# Predictions of a model fitted to DFT for real and hypothetical materials (not calculations)

[ML-r2SCAN+rVV10] film of cubic KZnF3(100) on orthorhombic ZrPtGe(100) (remark: this method failed a lab check): interfacial work of separation = 2.65 J m-2
[ML-HSE06] KHfCl3 (potassium hafnium chloride) in No. 148: predicted band gap = 1.59 eV
[an ML model of a dielectric-dependent hybrid with spin–orbit coupling] β-Al1.5In0.25Ga0.25O3/β-Al0.75In0.25GaO3 interface (substrate: β-Ga2O3(001)) (remark: this method failed a lab check): ΔE_c (β-Al0.75In0.25GaO3 relative to β-Al1.5In0.25Ga0.25O3) = -0.43 eV
[ML-r²SCAN] BaSn2S5 in Pnma, (001) surface: surface energy σ = 0.27 J m-2
[ML-r²SCAN] HfTi6Mg intermetallic in No. 38: Drude plasma frequency = 1.94 eV
[ML-r²SCAN] CaInSbO5 in No. 15: electron band mass = 0.34 m₀
[ML-r2SCAN+U and HSE06] Ba2YFe3O8 (barium yttrium iron oxide) in No. 123: low-frequency dielectric constant = 23.5
[ML-r2SCAN+rVV10] melt-quenched amorphous Si-Al-Ca-O-N (cation ratio Si:Al:Ca = 63:20:17, N/(N+O) = 0.14) (remark: a learned potential made the glass): E = 93 GPa
[ML-HSE06] MgInAlAs2Te in No. 9: predicted band gap = 1.93 eV
[ML-r²SCAN] Hg2Mo5O16 in P2/c, at 300 K: isotopically pure lattice thermal conductivity = 1.34 W/(m·K)
[ML-r²SCAN] La6Al3CuSi8 (lanthanum aluminum copper silicide) in No. 6, (010) face: work function = 3.52 eV
[ML-r2SCAN+U] Rb2CsRhF6 (rubidium cesium rhodium fluoride) in No. 225, (100) face: IP = 4.41 eV
[ML-r2SCAN with HSE06 band edges] ordered Rb2In1.5Ga4.5P9 in No. 215, Mg_In (remark: further charges may be stable): E(0/−) - E_VBM = 0.15 eV
[ML-r²SCAN] MnPdPt intermetallic in No. 47: Drude plasma frequency = 4.17 eV
[ML-r²SCAN] Sc6SeS5(10-1) in No. 12: work function = 2.72 eV
[ML-r2SCAN with HSE06's shift] melt-quenched amorphous Ga–Se–S (3 at.% Ga, 7 at.% Se and 90 at.% S) (remark: a learned potential made the glass; this method failed a lab check): predicted Tauc gap = 2.29 eV
[ML-r²SCAN] Bi3W/HfO2 stack (remark: a learned potential made the glass): work of separation W_sep without relaxation = 0.22 J m-2
[ML-r2SCAN with HSE06 band edges] Sr3P14 (strontium phosphide) in No. 14, O_P (remark: further charges may be stable): E(+/0) - E_VBM = 1.54 eV
[ML-r²SCAN] melt-quenched amorphous gallium yttrium oxide (Y/(Ga+Y) = 0.27) (remark: a learned potential made the glass): predicted electronic band gap taking tail states into account = 3.48 eV
[ML-r²SCAN] ZrCu2Mg intermetallic in No. 225: intrinsic resistivity at 300 K = 18.4 uOhm cm
[ML-r²SCAN] Pb2V2O7 in Imma, (110) surface: surface energy σ = 0.33 J m-2
[ML-r²SCAN] Gd4CCl5(010) in No. 12: energy of adsorption of CO (r²SCAN meta-GGA) = -1.25 eV
[ML-r²SCAN] NaCa2Cd2AlN4 in No. 5: r2SCAN-calculated ε_inf = 6.15
[ML-r2SCAN+rVV10] melt-quenched amorphous MgAlOx (Mg:Al = 66:34) (remark: a learned potential made the glass): formation energy E_f = -3.01 eV per atom